ML estimates for known or invented materials (not first-principles results):

Q: What does ML-r²SCAN+rVV10 give for La$_{6}$CP$_{5}$ [No. 12]?
A: The reflectance (λ = 650 nm) is 31.7 %.

Task: estimate the ML-r²SCAN+rVV10 result for I4/mcm W$_{2}$B(001) on I-42d CaGeN$_{2}$(001).
Answer: interface dipole 1.77 eV

Q: What does ML-r²SCAN give for LaTa$_{3}$N$_{6}$ [No. 11]?
A: The position of the strongest infrared absorption band is 219 cm-1.

Task: estimate the ML-r²SCAN+rVV10 result for orthorhombic CsTmSiS4 [P212121].
Answer: highest LO phonon frequency at Γ 579 cm-1

Q: What does ML-HSE give for fluorine on the selenium site in CuFSe$_{2}$ [No. 122] (remark: further charges may be stable)?
A: The E$_{c}$ − ε(0/−1) is 0.66 eV.

Q: What does ML-r²SCAN+rVV10 give for RbKAgBr$_{3}$ [No. 11]?
A: The atomisation energy per atom is 2.97 eV/atom.

Task: estimate the ML-r²SCAN+rVV10 result for SrAg$_{2}$SiTe$_{3}$S [No. 1].
Answer: specific heat capacity at constant volume c$_{V}$ (T = 298 K) 0.253 J/g·K

Task: estimate the ML-r²SCAN shifted to the HSE06 gap result for Ba$_{2}$MgH$_{6}$ [No. 164].
Answer: index of refraction at 589 nm for light polarized perpendicular to the c-axis 2.11

Task: estimate the ML-r²SCAN+rVV10 result for Fm-3m MgSe(100) on R-3m Al4C3(0001).
Answer: closest atomic contact across the interface 2.55 Å

Task: estimate the ML-r²SCAN result for MgZnSi2As4 [I-4].
Answer: highest piezoelectric harvester figure of merit 0.08 GPa

Q: What does ML-r²SCAN+U give for the bismuth iron molybdenum oxide Bi2FeMoO6 [#146] (at 300 K)?
A: The frequency at 90% cumulative lattice thermal conductivity is 146 cm-1.

Task: estimate the ML-r²SCAN result for LuV$_{2}$BiO$_{8}$ [No. 1].
Answer: slope of E$_{g}$ versus pressure -14 meV/GPa